Task: estimate the ML-HSE06 result for NaLiCo2O4 [R3m].
Answer: static dielectric constant ε_0 10

Q: What does ML-r2SCAN+U and HSE06 give for NaFe2BiS2O12 [C2/m]?
A: The static dielectric constant ε_0 is 18.

Task: estimate the ML-r2SCANh result for monoclinic Li₂InRhO₄ [P2/m, monoclinic].
Answer: static dielectric constant ε_0 19

Task: estimate the ML-r2SCAN result for monoclinic SrYMgFeO₆ [Pc, monoclinic].
Answer: static dielectric constant ε_0 22

Task: estimate the ML-r2SCAN0 result for Sr2Sc2(B2O5)(BO3)2 [P-1].
Answer: static dielectric constant ε_0 10

Q: What does ML-r2SCAN and HSE06 give for monoclinic Sr₂GeI₂ [C2/m, monoclinic]?
A: The static dielectric constant ε_0 is 10.

Task: estimate the ML-r2SCAN result for tetragonal PbSiO₄ [I4₁/amd, tetragonal].
Answer: static dielectric constant ε_0 15

Q: What does ML-r2SCAN+U and HSE06 give for K2NpO4 [P21]?
A: The static dielectric constant ε_0 is 10.

Q: What does ML-r2SCAN give for rhombohedral RbBe₂(InO₃)F₂ [R3̄c, rhombohedral]?
A: The static dielectric constant ε_0 is 7.

Q: What does ML-r2SCAN give for monoclinic Sr₂(PO₄)Br [P2₁, monoclinic]?
A: The static dielectric constant ε_0 is 9.

Task: estimate the ML-r2SCAN and r2SCAN+rVV10 result for monoclinic Mg₉Zn₃Se₁₀O₂ [C2/m, monoclinic].
Answer: static dielectric constant ε_0 16

Q: What does ML-r2SCAN give for Y35BiMo6O72 [P1]?
A: The static dielectric constant ε_0 is 20.